At the ML-r²SCAN level, Y2Cu5Al5 (Pmmm) shows an ω_p of 4.73 eV.